Task: estimate the ML-r2SCAN result for the (301) Au₅Zr₄ surface (I4/mmm, no. 139).
Answer: workfunction 4.19 eV

Q: What does ML-r2SCAN give for Ga₉Ni₂Ba (P6/mmm, no. 191)?
A: The ħω_p is 4.40 eV.